ML estimates for real and hypothetical materials.

Formula; Space group; Functional; Predicted electronic band gap Eg with SOC included [eV]
Ba2Pb2PtO6 (barium lead platinum oxide); R-3; ML-HSE06; 2.5
Ca2YTaO6 (calcium yttrium tantalum oxide); Pc; ML-HSE06; 5.8